formula  symmetry  theory  result
LiGaTiGeO6  P1  ML-DFT (r2SCAN)  electronic permittivity 4.0
doubly ordered perovskite WNiYNaO6  -  ML-hybrid DFT (HSE06)  electronic permittivity 4.2
SnRhCl5  P21  ML-r²SCAN and r²SCAN+rVV10  electronic permittivity 4.1
ZnSr2TeO6  P-4c2  ML-HSE06, on the structure from r²SCAN+U  electronic permittivity 3.7
VAg2LiO4  P-4  ML-DFT (r2SCAN)  electronic permittivity 4.6
Sr6BiFeB6O18  Pc  ML-PBEsol+U  electronic permittivity 3.6
AgFe5S6  Pmm2  ML-r²SCAN and HSE06  electronic permittivity 8
In5Bi3Se12  C2/m  ML-hybrid DFT (HSE06)  electronic permittivity 11
Ag2Ge2Al4TeS9  P1  ML-DFT (r2SCAN)  electronic permittivity by r2SCAN 5.8
SnLa3Na9P4O21  P-1  ML-DFT (r2SCAN)  electronic permittivity by r2SCAN 2.9
rhombohedral sodium azide  -  ML-DFT (r2SCAN)  electronic permittivity by r2SCAN 2.3
SnCaAg2Te4  I-4  ML-DFT (r2SCAN)  electronic permittivity by r2SCAN 8
VPO5 (vanadyl phosphate)  P42/m  ML-DFT (r2SCAN)  electronic permittivity by r2SCAN 4.4
Ca2HoBiO6  R-3  ML-r²SCAN and PBEsol+U  electronic permittivity 4.5
RaMg2NbCu3Te2S5  Cmm2  ML-DFT (r2SCAN)  electronic permittivity 6.1
Ca8BeZn15Mo2O30  Cm  ML-DFT (r2SCAN)  electronic permittivity by r2SCAN 4.0
IrMg2LiNa6Cl14  R3  ML-hybrid DFT (HSE06)  electronic permittivity 2.7
HfMg6O8  Fm-3m  ML-hybrid DFT (HSE06)  electronic permittivity 3.1
Ru4Si5O20  C2  ML-DFT (r2SCAN)  electronic permittivity by r2SCAN 6.3
CuH2S2O8  Pbam  ML-hybrid DFT (HSE06)  electronic permittivity 2.6
ZrGaYSrO6  Pc  ML-DFT (r2SCAN)  electronic permittivity by r2SCAN 4.3
WAg2Se4  I-4  ML-DFT (r2SCAN)  electronic permittivity by r2SCAN 7.5
NiMnSeO6  P42nm  ML-r²SCAN+U and HSE06  electronic permittivity 6.9
Zr3Pr2BaO10  Cmcm  ML-hybrid DFT (HSE06)  electronic permittivity 4.0
AgClO4·H2O  Pbca  ML-DFT (r2SCAN)  electronic permittivity by r2SCAN 2.7
Zr2CaSrO6  Imm2  ML-DFT (r2SCAN)  electronic permittivity by r2SCAN 4.2
SnF2 (stannous fluoride)  Fm-3m  ML-r²SCAN+U and HSE06  electronic permittivity 3.3
Zr4BeN6  C2/m  ML-hybrid DFT (HSE06)  electronic permittivity 7.9
TaMg2Cu3O6  P63/mcm  ML-DFT (r2SCAN)  electronic permittivity by r2SCAN 5.1
Cs2Ni2Te2Pt17S36  P2  ML-hybrid DFT (HSE06)  electronic permittivity 9
MnGe5H4IN2O7  P-1  ML-hybrid DFT (HSE06)  electronic permittivity 3.3
MoW2Se6  P3m1  ML-hybrid DFT (HSE06)  electronic permittivity 11